Surrogate-model predictions

Crystal & Space group & System & Theory & Pair binding energy ((Ti$_\text{Hf}$–H$_\text{i}$)$^{-3}$ formed from Ti$_\text{Hf}^{-2}$ + H$_\text{i}^{-1}$, energy cost of separating the pair) [eV] \\
\hline
hafnium dioxide & No. 29 & H interstitial paired with a Ti-on-Hf substitution (H$_\text{i}$–Ti$_\text{Hf}$) & estimated hybrid DFT (HSE06) & -0.02 \\